Machine-learning estimates, not calculations

Q: What does surrogate r²SCAN+rVV10 give for cubic ScPt(110)/orthorhombic Hf3AlN(001)?
A: The ideal work of separation (W_sep) is 2.9 J/m2.

Task: estimate the surrogate r²SCAN+rVV10 result for cubic NbO(100)/full-Heusler Co2MnSn(111).
Answer: ideal work of separation (W_sep) 4.3 J/m2

Q: What does surrogate r²SCAN+rVV10 give for cubic BaS(100)/trigonal BaMg2P2(0001)?
A: The ideal work of separation (W_sep) is 0.6 J/m2.

Task: estimate the surrogate r²SCAN+rVV10 result for cubic TiC(100)/orthorhombic FeAl3Si2(001).
Answer: ideal work of separation (W_sep) 3.1 J/m2

Task: estimate the surrogate r²SCAN+rVV10 result for Pnma PdSi(011) on P21/c Pd7Se2(001).
Answer: ideal work of separation (W_sep) 3.1 J/m2

Q: What does surrogate r²SCAN+rVV10 give for Im-3m Nb(111) on C2/m Ni3Sn4(001)?
A: The ideal work of separation (W_sep) is 3.1 J/m2.

Task: estimate the surrogate r²SCAN+rVV10 result for Fm-3m Mg2Si(111) on R-3m TlSbTe2(0001).
Answer: ideal work of separation (W_sep) 0.5 J/m2

Task: estimate the surrogate r²SCAN+rVV10 result for hexagonal PtSb(10-10)/hexagonal Sr(0001).
Answer: ideal work of separation (W_sep) 1.9 J/m2

Task: estimate the surrogate r²SCAN+rVV10 result for B2 TmTl(111)/TaN(11-20) (P-6m2).
Answer: ideal work of separation (W_sep) 3 J/m2

Q: What does surrogate r²SCAN+rVV10 give for hexagonal BaAgP(0001)/rhombohedral InSe(0001)?
A: The ideal work of separation (W_sep) is 0.5 J/m2.

Task: estimate the surrogate r²SCAN+rVV10 result for rhombohedral perovskite PrAlO3(01-12)/tetragonal TmOI(001).
Answer: ideal work of separation (W_sep) 0.7 J/m2

Q: What does surrogate r²SCAN+rVV10 give for hexagonal Hf(0001)/tetragonal SnO2(101) (remark: this method failed a lab check: work of separation)?
A: The ideal work of separation (W_sep) is 6.3 J/m2.

Task: estimate the surrogate r²SCAN+rVV10 result for bcc Cs(100)/cubic YMg(100).
Answer: ideal work of separation (W_sep) 0.5 J/m2

Q: What does surrogate r²SCAN+rVV10 give for Zr(0001) on ZnTiO3(10−14) (ilmenite structure) (remark: this method failed a lab check: a work of adhesion's change between two substrates)?
A: The separation work is 3.2 J/m2.

Task: estimate the surrogate r²SCAN+rVV10 result for Ag(001) on B-ended MgB2(0001) (aluminium diboride structure) (remark: this method has passed no lab check, and failed one on pairs that react).
Answer: separation work 2.7 J/m2

Task: estimate the surrogate r²SCAN+rVV10 result for cubic ScPt3(100)/monoclinic ZnAs2(100) (remark: this method failed a lab check: work of separation).
Answer: ideal work of separation (W_sep) 2.5 J/m2

Q: What does surrogate r²SCAN+rVV10 give for P-3m1 Ta2C(01-11) on Pn-3m Cu2O(110) (remark: this method failed a lab check: work of separation)?
A: The ideal work of separation (W_sep) is 2.9 J/m2.

Task: estimate the surrogate r²SCAN+rVV10 result for tetragonal KN3(001)/pyrite-type PtAs2(100).
Answer: ideal work of separation (W_sep) 0.6 J/m2

Q: What does surrogate r²SCAN+rVV10 give for tetragonal AgAlSe2(101)/cubic ZnSe2(110)?
A: The ideal work of separation (W_sep) is 0.6 J/m2.

Q: What does surrogate r²SCAN+rVV10 give for hexagonal Nb2GaC(0001)/chalcopyrite CaGeN2(001) (remark: this method failed a lab check: work of separation)?
A: The ideal work of separation (W_sep) is 3.3 J/m2.

Task: estimate the surrogate r²SCAN+rVV10 result for TaN(10-11) (P-6m2)/orthorhombic VB(010).
Answer: ideal work of separation (W_sep) 4.6 J/m2

Task: estimate the surrogate r²SCAN+rVV10 result for P63/mmc Ti2InN(0001) on P-3m1 BaMg2Sb2(0001) (remark: this method failed a lab check: work of separation).
Answer: ideal work of separation (W_sep) 2.2 J/m2

Task: estimate the surrogate r²SCAN+rVV10 result for rhombohedral Sb(0001)/tetragonal AuI(001) (remark: this method failed a lab check: work of separation).
Answer: ideal work of separation (W_sep) 0.2 J/m2

Q: What does surrogate r²SCAN+rVV10 give for rhombohedral Sb(0001)/cubic Ir(110)?
A: The ideal work of separation (W_sep) is 2.5 J/m2.

Task: estimate the surrogate r²SCAN+rVV10 result for a film of Cd(0001) on WO3(010) (remark: this method failed a lab check: a work of adhesion's change between two substrates).
Answer: separation work 0.5 J/m2

Q: What does surrogate r²SCAN+rVV10 give for Au(001) on BiOCl(001) (matlockite structure) (remark: this method failed a lab check: a work of adhesion's change between two substrates)?
A: The separation work is 0.4 J/m2.

Task: estimate the surrogate r²SCAN+rVV10 result for Fd-3m C(110) on P-3m1 Li2CeP2(0001).
Answer: ideal work of separation (W_sep) 1 J/m2

Task: estimate the surrogate r²SCAN+rVV10 result for hexagonal NbN(10-10)/cubic Rb2Se(111) (remark: this method failed a lab check: work of separation).
Answer: ideal work of separation (W_sep) 0.4 J/m2

Task: estimate the surrogate r²SCAN+rVV10 result for P4/mbm Ta3B2(110) on Pm-3m LaZn(110).
Answer: ideal work of separation (W_sep) 3.4 J/m2

Task: estimate the surrogate r²SCAN+rVV10 result for orthorhombic ScGe(111)/tetragonal Nb4N5(100).
Answer: ideal work of separation (W_sep) 2 J/m2

Task: estimate the surrogate r²SCAN+rVV10 result for tetragonal Bi2O2Te(101)/orthorhombic RuSb2(010).
Answer: ideal work of separation (W_sep) 0.4 J/m2

Task: estimate the surrogate r²SCAN+rVV10 result for cubic ZrMo2(111)/cubic Ir(111).
Answer: ideal work of separation (W_sep) 6.3 J/m2